compound  space group  theory  interband contribution to ε_2 at 1.5 eV
Pt2Ir2Nd  No. 129  ML-r²SCAN  37.6